Rb4MgF6 (R-3c), (01-12) surface, from the bulk band edges / ML-r²SCAN / ionization potential: 5.73 eV
CuZrTaS5 (Cmc21, no. 36), (130) surface, from the bulk band edges / ML-HSE / ionization potential: 6.10 eV
CsScO2 (P21/m, no. 11), (10-1) surface, from the bulk band edges / ML-r²SCAN / ionization potential: 3.41 eV
ordered Rb0.5K0.5Br (C2/c, no. 15), (001) surface, from the bulk band edges / ML-r²SCAN+rVV10 / ionization potential: 6.08 eV
BaRa3NiO5 (P4/nmm), (112) surface, from the bulk band edges / ML-r²SCAN / ionization potential: 2.56 eV
Rb3YCl6 (P21/c), (001) surface, from the bulk band edges / ML-r²SCAN+rVV10 / ionization potential: 6.85 eV
Ca3Mg21Mn4O32 (Cmmm, no. 65), (010) surface, from the bulk band edges / ML-HSE / ionization potential: 6.02 eV
CuCa2V2O8 (P21/c, no. 14), (10-1) surface, from the bulk band edges / ML-HSE / ionization potential: 7.93 eV
RhSbS (Pca21, no. 29), (210) surface, from the bulk band edges / ML-r²SCAN+rVV10 / ionization potential: 5.41 eV
Cu2Pb14Se2S13 (R-3), (41-50) surface, from the bulk band edges / ML-HSE / ionization potential: 4.63 eV
Cu(BF4)F (C2/c), (100) surface, from the bulk band edges / ML-r²SCAN+U / ionization potential: 8.71 eV
Mg4PtO6 (R-3c), (11-20) surface, from the bulk band edges / ML-r²SCAN / ionization potential: 4.86 eV